ML estimates for possibly hypothetical materials (not first-principles results).

With ML-GW (G0W0 from HSE06), we obtain for AgGaSnS4 (space group I-4) a predicted electronic band gap of 3.0 eV.